Values estimated by a neural network.

ML-r²SCAN gives CFN2Tb [Cmcm, orthorhombic] an effective mass of a hole (m*_h) of 0.94 m₀.

ML-r²SCAN+rVV10 predicts that TaHS2O4F2 [P21] has an effective mass of a hole (m*_h) of 3.3 m₀.

ML-r²SCAN gives F6MnTlY [P2_1/m, monoclinic] an effective mass of a hole (m*_h) of 17.5 m₀.

ML-r²SCAN+rVV10 predicts that C10H8Br4O2Zn [P-1] has an effective mass of a hole (m*_h) of 6.6 m₀.

ML-r²SCAN+rVV10 predicts that haidingerite (CaHAsO4·H2O) has an effective mass of a hole (m*_h) of 11.4 m₀.

ML-r²SCAN+U predicts that CoF6Sr [R-3, rhombohedral] has an effective mass of a hole (m*_h) of 8.6 m₀.

ML-r²SCAN predicts that RbNd(CO3)2 [P-1] has an effective mass of a hole (m*_h) of 5.4 m₀.

ML-r²SCAN predicts that BNa5O4 [I222, orthorhombic] has an effective mass of a hole (m*_h) of 13.9 m₀.

ML-r²SCAN+rVV10 gives Ba2AuN [R-3m] an effective mass of a hole (m*_h) of 1.29 m₀.

ML-r²SCAN gives AlIn2N3 [Cmc2_1, orthorhombic] an effective mass of a hole (m*_h) of 1.48 m₀.

ML-r²SCAN predicts that Bi4Ca4Sn [P2_12_12_1, orthorhombic] has an effective mass of a hole (m*_h) of 0.38 m₀.

ML-r²SCAN predicts that CdO5Sr4 [P-42_1m, tetragonal] has an effective mass of a hole (m*_h) of 1.64 m₀.